A fitted model's guesses for possibly hypothetical materials (not first-principles results).

| compound | theory | remark | effective work function [eV] |
|---|---|---|---|
| Ga₃Sb gate on amorphous HfO₂ | ML-r²SCAN | a learned potential made the glass; this method failed a lab check | 3.99 |
| largely disordered Ni₃Y gate on amorphous HfO₂, interfacial oxygen 4.5 nm⁻² | ML-r²SCAN | a learned potential made the glass; this method failed a lab check | 3.99 |
| Rh₃Ta gate on amorphous ZrO₂ | ML-r²SCAN | a learned potential made the glass; this method failed a lab check | 4.44 |
| crystalline CuRe gate on amorphous HfO₂ | ML-r²SCAN | a learned potential made the glass; this method failed a lab check | 4.28 |
| Zr3Ca on amorphous HfSiO4 with 4.5 O/nm² between them | ML-r²SCAN | a learned potential made the glass; this method failed a lab check | 3.72 |
| crystalline MoPd gate on amorphous HfO₂, interfacial oxygen 2 nm⁻² | ML-r²SCAN | a learned potential made the glass; this method failed a lab check | 4.57 |
| crystalline Ta₃V gate on amorphous ZrO₂, interfacial oxygen 2 nm⁻² | ML-r²SCAN | a learned potential made the glass; this method failed a lab check | 3.73 |
| crystalline WZrN₂ gate on amorphous Al₂O₃, interfacial oxygen 2 nm⁻² | ML-r²SCAN | a learned potential made the glass; this method failed a lab check | 4.61 |
| crystalline MoTa gate on amorphous HfO₂ | ML-r²SCAN | a learned potential made the glass; this method failed a lab check | 3.89 |
| crystalline ScTiN₂ gate on amorphous Al₂O₃, interfacial oxygen 7 nm⁻² | ML-r²SCAN | a learned potential made the glass; this method failed a lab check | 4.35 |
| Re₃Y gate on amorphous HfO₂, interfacial oxygen 7 nm⁻² | ML-r²SCAN | a learned potential made the glass; this method failed a lab check | 3.70 |
| Ca₃Mo gate on amorphous HfO₂ | ML-r²SCAN | a learned potential made the glass; this method failed a lab check | 3.25 |
| TaV on amorphous Al2O3 with 2 O/nm² between them | ML-r²SCAN | a learned potential made the glass; this method failed a lab check | 3.91 |
| crystalline Zr3Ti on amorphous SiO2 | ML-r²SCAN | a learned potential made the glass; this method failed a lab check | 3.60 |
| CoTi gate on amorphous HfO₂, interfacial oxygen 4.5 nm⁻² | ML-r²SCAN | a learned potential made the glass; this method failed a lab check | 3.87 |
| HfV on amorphous HfO2 | ML-r²SCAN | a learned potential made the glass; this method failed a lab check | 3.55 |